Rough figures, taken from calculations and perturbed at random

With approximate HSE06, we obtain for the Zn-on-Ga substitution immediately neighbouring Fe occupying one Ga site in β-Ga2O3 (C2/m) a binding energy for E_F pinned at the conduction band's bottom of -0.02 eV.
With approximate HSE06, we obtain for C on O's site next to N on O's site in α-quartz SiO2 (P3221) a defect-pair binding energy for C_O(+1) + N_O(0) → C_O–N_O(+1) of 4.23 eV.
With approximate HSE06, we obtain for N on O's site next to a vacancy of O in rutile GeO2 (P42/mnm) a neutral binding energy of 1.35 eV.
With approximate HSE06, we obtain for the S_O-Y_Hf pair in monoclinic HfO2 (remark: S_O–Y_Hf(+7) may not be converged; S_O(+8) may not be converged; the host may rearrange around Y_Hf(+1); a level of S_O–Y_Hf may be missing) a pair binding energy for a Fermi level at the host's own trapped hole's level of 1.65 eV.
Calculations on substitutional Ga on the Zr site next to a single La atom replacing Zr in monoclinic ZrO2 (P21/c) with approximate HSE06 (remark: the host may rearrange around Ga_Zr–La_Zr(0)) yield an energy released by the reaction Ga_Zr(0) + La_Zr(0) → Ga_Zr–La_Zr(0) of 2.14 eV.
With approximate HSE06, we obtain for the nearest-neighbour configuration of the C_O substitutional defect and the Hf_Al substitutional defect in α-Al2O3 (remark: C_O–Hf_Al(+5) may not be converged; the host may rearrange around C_O–Hf_Al(+5); C_O(+4) may not be converged) a pair binding energy at total charge +5 of -1.76 eV.
With approximate HSE06, we obtain for the In_Si-S_Si pair in silicon a Fermi-level-dependent binding energy at the conduction band's bottom of 1 eV.
Calculations on B on C's site next to Sc on Si's site in 4H-SiC (P63mc) with approximate HSE06 (remark: B_C–Sc_Si can rearrange into a lower defect) yield a binding energy of the complex formed via B_C(0) + Sc_Si(-1) → B_C–Sc_Si(-1) of 0.44 eV.
With approximate HSE06, we obtain for a nearest-neighbor pair of Ti replacing a Hf atom and substitutional La on the Hf sublattice in Hf0.5Zr0.5O2 in hafnia's polar orthorhombic form, with Hf and Zr in alternate (001) planes an equilibrium binding energy at mid-gap of 0.07 eV.
Calculations on Be on Ga's site next to Cu on Ga's site in ZB GaAs with approximate HSE06 yield a complex binding energy for total charge -2 of 0.06 eV.
Calculations on Mg on In's site next to Sn on In's site in cubic InP (F-43m) with approximate HSE06 yield a binding energy of the 0 complex of 0.34 eV.
With approximate HSE06, we obtain for a complex of Be occupying one Ga site and Sc substituting for Ga at nearest-neighbour separation in wurtzite GaN a binding energy (positive if they attract) (Be_Ga(-1) + Sc_Ga(0) → Be_Ga–Sc_Ga(-1)) of -0.16 eV.
Calculations on a fluorine atom occupying an oxygen site next to molybdenum at an indium site in bixbyite In2O3 (Ia-3) with approximate HSE06 yield a binding energy in the neutral charge state of -0.36 eV.
With approximate HSE06, we obtain for a vacancy of Zn next to a vacancy of Zn in wurtzite ZnO (remark: the host may rearrange around v_Zn–v_Zn(0)) a E_B (neutral) of 1.28 eV.
Calculations on the nearest-neighbour configuration of substitutional Ti on the Si site and a single Ge atom replacing Si in β-Si3N4 with approximate HSE06 yield a complex binding energy for total charge 0 of 0.05 eV.
With approximate HSE06, we obtain for Hf on La's site next to interstitial H in hexagonal La2O3 (remark: a level of Hf_La–H_i(-1) may be missing; a level of Hf_La(0) may be missing) a fixed-charge binding energy (q = -1) of 0.6 eV.
Calculations on a vacancy on the O sublattice and a vacancy left by a missing O atom side by side in Si2N2O (Cmc21) with approximate HSE06 yield a binding energy at E_F = the conduction band's bottom of 0.02 eV.